A fitted model's guesses:

Ba2ThPb6O16 (R-3) by ML-HSE → estimated band-gap energy (incl. SOC) 2.0 eV
Al2Zr9Sc (P4/mmm) by ML-r²SCAN → estimated band-gap energy (incl. SOC) 0.0 eV